Machine-learning estimates, not calculations

| Compound | Symmetry | Case | Method | Remark | Result |
|---|---|---|---|---|---|
| sapphire (Al2O3) | - | Ti-on-Al substitution in the first coordination shell of substitutional Li on the Al site | ML-estimated HSE06 | - | binding energy when E_F lies at the conduction band's bottom -0.91 eV |
| 4H-SiC | - | single Co interstitial immediately neighbouring C at a site normally held by Si | estimated HSE06 | - | pair binding energy (C_Si(0) + Co_i(+2) → C_Si–Co_i(+2)) 1.4 eV |
| rock-salt MgO | - | nearest-neighbor pair of interstitial O and Cu replacing a Mg atom | ML-predicted HSE06 | - | energy lowering upon pairing, Cu_Mg(+1) + O_i(+1) → Cu_Mg–O_i(+2) 0.14 eV |
| monoclinic HfO2 | - | nearest-neighbor pair of rhenium on the hafnium site and a C_O substitution | ML-estimated HSE06 | shallow levels aren't counted | transition level for -1/-2 relative to the VBM 4.76 eV |
| α-quartz SiO2 | P3221 | Ge_Si-Sr_Si pair | estimated HSE06 | - | binding energy of the pair in charge state -2 0.05 eV |
| ZnTe | - | vacancy-assisted Y on Zn sites (with V_Zn) in charge state -1, zinc-blende | surrogate HSE06 | - | migration barrier 1.49 eV |
| rhombohedral LaAlO3 | R-3c | Zn on the Al sublattice directly beside an interstitial Ni atom | ML-estimated HSE06 | - | binding energy of the complex formed via Zn_Al(-1) + Ni_i(+2) → Zn_Al–Ni_i(+1) 0.76 eV |
| cuprite Cu2O | - | Ga interstitial with charge +1 | estimated r2SCAN | - | long-range migration barrier 0.52 eV |
| In0.5Ga0.5As, with In and Ga in alternate (001) planes (the real alloy is mostly random) | - | La on In's site next to Nb on Ga's site | ML-estimated HSE06 | shallow levels aren't counted | transition level for +2/0 relative to the VBM 0.34 eV |
| bixbyite Y2O3 | - | O-site S with an adjacent O vacancy carrying total charge +2 | ML-estimated r2SCAN | - | migration barrier 1.92 eV |
| beta-Ga2O3 | C2/m | first-neighbour pair formed by a single Si atom replacing Ga and one Se atom in place of a host O atom | surrogate HSE06 | - | binding energy (positive if they attract) (between neutral defects) -0.31 eV |
| monoclinic ZrO2 | - | Nb on Zr's site next to Se on O's site | ML-HSE06 | - | equilibrium binding energy at the host's own trapped hole's level -0.47 eV |
| ZrSiO4 | I41/amd | interstitial gallium diffusion, zircon-type, charge +3 | estimated HSE06 | - | energy barrier for diffusion (excluding formation) 0.35 eV |
| zinc-blende ZnSe | - | Ti on Zn's site next to interstitial Li | ML-estimated HSE06 | - | Fermi-level-dependent binding energy at the conduction band's bottom 0.16 eV |
| orthorhombic Si2N2O | - | C at a site normally held by O immediately neighbouring the Be_Si substitutional defect | estimated HSE06 | - | binding energy (positive if they attract) (Be_Si(0) + C_O(0) → Be_Si–C_O(0)) 2.87 eV |
| rutile GeO2 | - | diffusing Pd interstitials [+4] | estimated r2SCAN | - | migration barrier 1.98 eV |